Estimates for ideal, clean interfaces

ML-predicted r2SCAN+rVV10 gives the orthorhombic PtSi(011)/cubic ZnSe(110) interface (remark: this method failed a lab check: work of separation) a work of interfacial separation of 0.95 J m-2.
ML-predicted r2SCAN+rVV10 predicts that I-4 Ti3Ge(101) on Fm-3m NaI(110) (remark: this method failed a lab check: work of separation) has a work of interfacial separation of 0.75 J m-2.
ML-predicted r2SCAN+rVV10 gives the hexagonal TiSe(10-10)/matlockite-type PbBrF(001) interface (remark: this method failed a lab check: work of separation) a work of interfacial separation of 0.19 J m-2.
ML-predicted r2SCAN+rVV10 gives Cmcm V2B3(010) on Pm-3m LiTl(100) a work of interfacial separation of 2.34 J m-2.
ML-predicted r2SCAN+rVV10 gives the FeB-type ZrGe(001)/cubic PtAl(111) interface a work of interfacial separation of 3.34 J m-2.
ML-predicted r2SCAN+rVV10 predicts that the hexagonal AuSn(0001)/cubic FeNi3(111) interface has a work of interfacial separation of 2.76 J m-2.
ML-predicted r2SCAN+rVV10 predicts that the hexagonal NbSi2(0001)/tetragonal CuAu(001) interface has a work of interfacial separation of 3.58 J m-2.
ML-predicted r2SCAN+rVV10 predicts that the orthorhombic Ag2O3(010)/tetragonal HfO2(001) interface has a work of interfacial separation of 1.71 J m-2.
ML-predicted r2SCAN+rVV10 gives the monoclinic Nb2Se(001)/L10 NbIr(101) interface a work of interfacial separation of 2.12 J m-2.
ML-predicted r2SCAN+rVV10 predicts that the tetragonal ZnGa2Te4(100)/rock-salt MgO(100) interface has a work of interfacial separation of 0.23 J m-2.
ML-predicted r2SCAN+rVV10 gives the rutile RuO2(100)/hexagonal NbAu2(10-11) interface a work of interfacial separation of 2.72 J m-2.
ML-predicted r2SCAN+rVV10 predicts that the hexagonal Na3As(0001)/rhombohedral Bi2Se3(0001) interface has a work of interfacial separation of 0.47 J m-2.